# Machine-learning estimates for real and hypothetical materials

compound; symmetry; theory; vacuum work function [eV]
CuS (001) surface; Cmcm, No. 63; ML-r²SCAN; 5.33